Surrogate-model predictions

Calculations on the Al–Sn complex (Al_Si–Sn_Hf) in hafnon (HfSiO₄) with ML-DFT-HSE06 (remark: shallow levels aren't counted) yield a charge-state transition level (0/1-) under the CBM of 6.56 eV. With surrogate DFT-HSE06, we obtain for the Nb–Cr complex (Nb_In–Crᵢ) in CuAu-I ordered GaInAs₂ (chemically ordered alloy) a pair binding energy (neutral pair from neutral constituents, isolated defects minus complex) of 0.49 eV. Calculations on the Zn–Li complex (Zn_Ge–Liᵢ) in Ge with ML-predicted DFT-HSE06 yield a pair binding energy (Fermi energy at mid-gap, isolated defects minus complex) of 0.71 eV. With ML-DFT-HSE06, we obtain for S on O's site next to Sn on Hf's site in HfO2 (Pca21) (remark: shallow levels aren't counted) a charge-state transition level (6+/4+) under the CBM of 5.18 eV. With estimated DFT-HSE06, we obtain for a defect pair of a Fe dopant on a B site and vanadium at an interstitial site in h-BN (P6₃/mmc) a pair binding energy (Fe_B¹⁻ + vanadiumᵢ⁰ ⇌ (Fe_B–vanadiumᵢ)¹⁻, isolated defects minus complex) of 1.89 eV. Calculations on Mg on In's site next to Ti on In's site in zinc-blende InP (F-43m) with estimated DFT-HSE06 yield a pair binding energy (Fermi energy at the valence band edge, isolated defects minus complex) of 0.31 eV. With ML-DFT-HSE06, we obtain for the Nb–Re complex (Nb_Mo–Re_Mo) in 2H-MoS₂ (P6₃/mmc) (remark: shallow levels aren't counted) a charge-state transition level (0/1-) referenced to the VBM of 1.42 eV. Calculations on the Ti–W complex (Ti_In–W_In) in bixbyite In₂O₃ with ML-estimated DFT-HSE06 (remark: shallow levels aren't counted) yield a charge-state transition level (4+/3+) referenced to the VBM of 2.37 eV.